monoclinic Ca2Ga3Ir in C2/m was studied in ML-DFT-r2SCAN, where its highest plasma frequency equals 4.25 eV.
Within ML-DFT-r2SCAN, tetragonal Ba2FeGa8 in P4/mmm is found to have a highest plasma frequency of 3.38 eV.
orthorhombic Ca3Y3In2C5 in Pmmn was studied in ML-r2SCAN+rVV10, where its highest plasma frequency equals 3.06 eV.
tetragonal La2Sc8Co2TeS6 in I4mm was studied in ML-DFT-r2SCAN, where its highest plasma frequency equals 2.30 eV.
Within ML-DFT-r2SCAN, NiRhY2 in Cmmm is found to have a highest plasma frequency of 5.36 eV.
Within ML-DFT-r2SCAN, Hf4Ni2Ga5 in P2/m is found to have a highest plasma frequency of 4.76 eV.
tetragonal In3AuO in I4/mcm was studied in ML-DFT-r2SCAN, where its highest plasma frequency equals 4.68 eV.
MgPd5Ir2 in P4/mmm was studied in ML-DFT-r2SCAN, where its highest plasma frequency equals 5.03 eV.
hexagonal TaS (tantalum monosulfide) in P6_3/mmc was studied in ML-DFT-r2SCAN, where its highest plasma frequency equals 6.67 eV.
orthorhombic PdGa2Ge in Cmcm was studied in ML-DFT-r2SCAN, where its highest plasma frequency equals 6.35 eV.
tetragonal V5Nb4Au in P4/mmm was studied in ML-DFT-r2SCAN, where its highest plasma frequency equals 4.43 eV.
Within ML-DFT-r2SCAN, orthorhombic CoIr5 in Amm2 is found to have a highest plasma frequency of 6.02 eV.
hexagonal Y3IrAl3GaSi in P-6 was studied in ML-DFT-r2SCAN, where its highest plasma frequency equals 2.81 eV.
Within ML-DFT-r2SCAN, orthorhombic Ca2Ga3Ir4Si2 in Cmmm is found to have a highest plasma frequency of 4.50 eV.
Within ML-DFT-r2SCAN, Mo2Mn4Co3N3 in C2/c is found to have a highest plasma frequency of 1.76 eV.
tetragonal Ba8Cu4Ni9Sn14Ge5 in P4/m was studied in ML-DFT-r2SCAN, where its highest plasma frequency equals 3.38 eV.
Within ML-DFT-r2SCAN, tetragonal Ga8Hg2Pd10Se3 in P4/mmm is found to have a highest plasma frequency of 4.93 eV.
Within ML-DFT-r2SCAN, tetragonal Ba2Zn3Sn4Si in P-4m2 is found to have a highest plasma frequency of 5.91 eV.
Within ML-DFT-r2SCAN, trigonal Sr2Al3Zn20Ag in P3 is found to have a highest plasma frequency of 4.83 eV.
hexagonal Y2Mn7InGa6Fe3 in P-6m2 was studied in ML-DFT-r2SCAN, where its highest plasma frequency equals 2.28 eV.
Within ML-r2SCAN+rVV10, tetragonal SrMg6Bi4 in I4/mmm is found to have a highest plasma frequency of 3.06 eV.
orthorhombic Pd2GaMn in Pmmn was studied in ML-DFT-r2SCAN, where its highest plasma frequency equals 6.50 eV.
Within ML-DFT-r2SCAN, Hf9InCu2 in P4/mmm is found to have a highest plasma frequency of 3.01 eV.
Within ML-DFT-r2SCAN, hexagonal Ca5Mg5Pd10Au4 in P6_3mc is found to have a highest plasma frequency of 3.62 eV.